Estimated by a model fitted to DFT

| Compound | Space group | System | Theory | Remark | Result |
|---|---|---|---|---|---|
| α-Al2O3 | R-3c | first-neighbour pair formed by W on the Al sublattice and one Ge atom in place of a host Al atom | ML-HSE06 | shallow levels aren't counted | transition level above valence band (+1/0) 5.07 eV |
| CuAu-I ordered InGaAs2 | P-4m2 | As monovacancy paired with a vacancy on the As sublattice at nearest-neighbour distance, an ordered alloy | ML-HSE06 | shallow levels aren't counted | transition level above valence band (+2/+1) 0.5 eV |
| monoclinic ZrO2 | - | Sb substituting for Zr adjacent to N occupying one O site | ML-predicted HSE06 | shallow levels aren't counted | position of the +4/+3 level above the VBM 1.33 eV |
| 4H-SiC | - | Ti_Si-Cl_i complex | ML-predicted HSE06 | shallow levels aren't counted | transition level for +1/0 relative to the VBM 2.35 eV |
| anatase TiO2 | I41/amd | Ba_Ti-W_Ti complex | estimated HSE06 | shallow levels aren't counted | transition level above valence band (+2/+1) 1.35 eV |
| molybdenite (MoS2) | P63/mmc | Y_Mo-V_Mo complex | ML-predicted HSE06 | shallow levels aren't counted | transition level above valence band (-1/-2) 0.61 eV |
| monoclinic HfO2 | - | N_O-Fe_i pair | ML-predicted HSE06 | shallow levels aren't counted | location of ε(-1/-3) above the valence band edge 5.65 eV |
| wurtzite GaN | - | Si on the N site beside B in place of one Ga atom | surrogate HSE06 | shallow levels aren't counted | location of ε(+3/+1) above the valence band edge 0.79 eV |